# Surrogate-model predictions for possibly hypothetical materials (not calculations)

Calculations on Im-3m Fe(110) on P-4m2 InGaAs2(112) [zincblende (110)] with ML-r2SCAN+rVV10 with HSE06 band edges (remark: this method failed a lab check) yield an electron barrier height of -0.2 eV.